ML-r2SCAN predicts that Au2O2(SO4) (P1, triclinic) has an estimated electronic band gap of 1.29 eV.

ML-r²SCAN+rVV10 gives Ta2S5 (P2_1/m, monoclinic) an estimated electronic band gap of 0.00 eV.